Estimates, from a fitted model

ZrS1.57Se0.43 (P-3m1) (room temperature) — ML-estimated work function: 5.6 electronvolts
O5Pr2Pt2S2 (I4/mmm) (room temperature) — ML-estimated formation enthalpy: -2.10 eV atom⁻¹
ordered Rb0.5Cs0.5Cl (room temperature) — ML-estimated point of fusion: 869 K
CsNbO2F2 (room temperature) — ML-estimated volume per atom: 17.50 Å³/atom